Calculated results with some random noise added

Crystal & Symmetry & System & Method & Remark & Result \\
\hline
diamond-cubic Ge & Fd-3m & S on Ge's site next to Si on Ge's site & approximate HSE06 hybrid DFT & at or just beyond a band edge in HSE06 & transition level above valence band (0/-1) 0.6 eV \\
zinc-blende ZnSe & F$\bar{4}$3m & Al interstitial migration, +3 charge state & approximate r2SCAN meta-GGA & In r2SCAN a form with the displaced host atom further from the guest, or the host further rearranged, lies up to 0.2 eV below the lowest compact form & migration barrier (in all three dimensions) 1.62 eV \\
monoclinic hafnium oxide & P2$_{1}$/c & complex of substitutional In on the Hf site and a F interstitial & approximate HSE06 hybrid DFT & In_Hf–F_i can rearrange into a lower defect; F_i can rearrange into a lower defect & binding energy (positive if they attract) (Fermi level at mid-gap) 0.06 eV \\
zinc-blende GaP & F-43m & N on P's site next to a vacancy of P & approximate HSE06 hybrid DFT & N_P–v_P can rearrange into a lower defect; v_P can rearrange into a lower defect & binding energy (positive if they attract) (between neutral defects) 0.74 eV \\
zinc-blende indium phosphide & F$\bar{4}$3m & P-vacancy-assisted migration of P-site S, neutral & approximate r2SCAN meta-GGA & - & migration barrier (in all three dimensions) 2.48 eV \\
alpha-Al2O3 & R-3c & N on O's site next to Zr on Al's site & approximate HSE06 hybrid DFT & N_O–Zr_Al(+4) may not be converged; the host may rearrange around N_O–Zr_Al(+4) & binding energy (positive if they attract) (N_O(+3) + Zr_Al(+1) → N_O–Zr_Al(+4)) 0.02 eV \\
diamond cubic silicon & Fd$\bar{3}$m & complex of Ga at a substitutional site and S at a substitutional site & approximate HSE06 hybrid DFT & - & transition level above valence band (+1/0) 1.77 eV \\
zinc-blende gallium arsenide & F$\bar{4}$3m & As-vacancy-assisted migration of As-site P, +1 charge state & approximate HSE06 hybrid DFT & - & migration barrier (in all three dimensions) 2.56 eV \\
monoclinic zirconia & P2$_{1}$/c & complex of substitutional Ge on the Zr site and a Zr vacancy & approximate HSE06 hybrid DFT & the host may rearrange around Ge_Zr–v_Zr(0); the host may rearrange around v_Zr(0); v_Zr can rearrange into a lower defect & binding energy (positive if they attract) (Ge_Zr(0) + v_Zr(0) → Ge_Zr–v_Zr(0)) 1.07 eV \\
zinc-blende gallium antimonide & F$\bar{4}$3m & N interstitial migration, neutral, unpaired electrons: 1 & approximate r2SCAN meta-GGA & The search reached its limit of time before it had tried every likely hop, so a lower path is likelier than usual; The final single points moved r2SCAN's barrier by +0.23 eV, so it depends on the k-points, or on which electronic state a run finds & migration barrier (in all three dimensions) 0.65 eV \\
c-indium oxide & - & complex of substitutional Mg on the In site and substitutional Ti on the In site & approximate HSE06 hybrid DFT & the host may rearrange around Mg_In–Ti_In(+2) & transition level above valence band (+2/+1) -0.27 eV \\
4H-silicon carbide & - & complex of substitutional Al on the Si site and substitutional B on the C site & approximate HSE06 hybrid DFT & - & transition level above valence band (0/-1) 0.88 eV \\
cubic cuprous oxide & Pn$\bar{3}$m & complex of substitutional Mg on the Cu site and a H interstitial & approximate HSE06 hybrid DFT & the host may rearrange around Mg_Cu–H_i(0); the host may rearrange around Mg_Cu(-1); the host may rearrange around H_i(-1) & binding energy (positive if they attract) (Fermi level at the conduction band's bottom) 1.31 eV \\
fcc nickel & Fm$\bar{3}$m & Ni-vacancy-assisted migration of Ni-site In & approximate r2SCAN meta-GGA & - & migration barrier (in all three dimensions) 1.73 eV \\
C-type scandium oxide & - & complex of substitutional Si on the Sc site and an O vacancy & approximate HSE06 hybrid DFT & - & transition level above valence band (+1/-1) 4.9 eV \\
rock-salt zirconium nitride & Fm$\bar{3}$m & Zr-vacancy-assisted migration of Zr-site Ni & approximate r2SCAN meta-GGA & - & migration barrier (in all three dimensions) 3.29 eV \\
ZnS & F-43m & Mg migration by the vacancy mechanism, zinc-blende, on Zn's site, paired with a vacancy of Zn, charge -2 & approximate r2SCAN meta-GGA & - & migration barrier (in all three dimensions) 1.68 eV \\
rutile titanium dioxide & - & complex of substitutional Nb on the Ti site and an O vacancy & approximate HSE06 hybrid DFT & sensitive to the host's soft mode & binding energy (positive if they attract) (between neutral defects) -0.86 eV \\
quartz (silica) & P3$_{2}$21 & complex of substitutional F on the O site and a Si vacancy & approximate HSE06 hybrid DFT & F_O–v_Si(-3) may not be converged & transition level above valence band (-2/-3) 4.53 eV \\
bulk 2H-molybdenum disulfide & P6$_{3}$/mmc & Cr interstitial migration, +1 charge state, unpaired electrons: 5 & approximate HSE06 hybrid DFT & - & migration barrier (within the (0 0 1) plane) 0.57 eV \\
monoclinic gallium oxide & - & complex of substitutional Zn on the Ga site and an O vacancy & approximate HSE06 hybrid DFT & - & binding energy (positive if they attract) (Zn_Ga(-1) + v_O(0) → Zn_Ga–v_O(-1)) 0.51 eV \\
cubic calcium fluoride & - & complex of a Ca vacancy and a H interstitial & approximate HSE06 hybrid DFT & - & binding energy (positive if they attract) (v_Ca(-2) + H_i(+1) → v_Ca–H_i(-1)) 1.99 eV \\
rhombohedral lanthanum aluminate & - & complex of substitutional Mg on the Al site and substitutional Sr on the La site & approximate HSE06 hybrid DFT & the host may rearrange around Mg_Al–Sr_La(+2); the host may rearrange around Mg_Al–Sr_La(+1) & transition level above valence band (+2/+1) 0.39 eV \\
wurtzite aluminum nitride & P6$_{3}$mc & complex of substitutional B on the Al site and substitutional Y on the Al site & approximate HSE06 hybrid DFT & - & binding energy (positive if they attract) (between neutral defects) 0.88 eV \\
sinoite (disilicon dinitride oxide) & - & complex of substitutional F on the O site and an O-on-N antisite defect & approximate HSE06 hybrid DFT & - & transition level above valence band (+2/0) 2.57 eV \\
monoclinic ordered Hf$_{0.5}$Zr$_{0.5}$O$_{2}$ & Pc & complex of substitutional Ga on the Hf site and a H interstitial, ordered alloy & approximate HSE06 hybrid DFT & - & binding energy (positive if they attract) (Ga_Hf(0) + H_i(+1) → Ga_Hf–H_i(+1)) 0.26 eV \\
zinc-blende SiGe & F-43m & vacancy of Ge next to interstitial O, an ordered alloy & approximate HSE06 hybrid DFT & the host may rearrange around v_Ge–O_i(-1); v_Ge–O_i can rearrange into a lower defect & transition level below conduction band (0/-1) 0.36 eV \\
garnet YAG & Ia$\bar{3}$d & C interstitial migration, -2 charge state & approximate r2SCAN meta-GGA & - & migration barrier (in all three dimensions) 1.45 eV \\
hafnon (hafnium silicate) & - & complex of substitutional Al on the Si site and substitutional F on the O site & approximate HSE06 hybrid DFT & Al_Si–F_O(-2) has rearranged away from the named sites; the host may rearrange around Al_Si–F_O(-2) & transition level above valence band (0/-2) 6.5 eV \\
bcc molybdenum & Im$\bar{3}$m & Mo-vacancy-assisted migration of Mo-site Ge & approximate r2SCAN meta-GGA & - & migration barrier (in all three dimensions) 1.27 eV \\
cubic Y2O3 & Ia-3 & Al on Y's site next to N on O's site & approximate HSE06 hybrid DFT & - & binding energy (positive if they attract) (Al_Y(0) + N_O(-1) → Al_Y–N_O(-1)) -0.05 eV \\
wurtzite gallium nitride & - & complex of substitutional Ca on the Ga site and a native Ga interstitial & approximate HSE06 hybrid DFT & - & binding energy (positive if they attract) (Fermi level at the conduction band's bottom) 1.06 eV \\